Surrogate-model predictions

{"compound": "ZnF2(110)/CdF2(110)", "method": "estimated r²SCAN+rVV10", "separation work [J/m²]": 0.8}
{"compound": "ThNi2(10-10)/Cu(111)", "method": "estimated r²SCAN+rVV10", "separation work [J/m²]": 3.2}
{"compound": "P4/mmm NbIr(101) on P-3m1 SnSe2(0001)", "method": "estimated r²SCAN+rVV10", "remark": "this method failed a lab check: work of separation", "separation work [J/m²]": 2.86}
{"compound": "In4Te3(010)/CaCl2(110)", "method": "estimated r²SCAN+rVV10", "separation work [J/m²]": 0.2}
{"compound": "LaVO4(001)/KYS2(0001)", "method": "estimated r²SCAN+rVV10", "separation work [J/m²]": 0.36}
{"compound": "NbSi2(10-11)/Al(110)", "method": "estimated r²SCAN+rVV10", "separation work [J/m²]": 2.48}
{"compound": "Hf3AlN(021)/rhombohedral CuAlO2(01-12)", "method": "estimated r²SCAN+rVV10", "remark": "this method failed a lab check: work of separation", "separation work [J/m²]": 2.45}
{"compound": "ThIr5(11-21)/YIr2(111)", "method": "estimated r²SCAN+rVV10", "separation work [J/m²]": 4.55}